A fitted model's guesses for real and hypothetical materials (not first-principles results).

formula, space group, theory, elastic stiffness C13 [GPa]
Bi4ScTe7, P-3m1, ML-r²SCAN+rVV10, 19
MgSc2Ti2AlZn2, C2/m, ML-DFT (r2SCAN), 44
MgTi2Ir2, P4/mbm, ML-DFT (r2SCAN), 133
CaCrAc3O7, Cmme, ML-r²SCAN+U, 91